These calculated values have been blurred a little, so none is exact

polar orthorhombic hafnium oxide (Pca2$_1$, no. 29), Sc–Sr complex (ScHf–SrHf)
functional: approximate HSE06
remark: the host may rearrange around Sc_Hf–Sr_Hf(+2); the host may rearrange around Sc_Hf–Sr_Hf(+1)
(2+/+) CTL above the VBM: 0.07 eV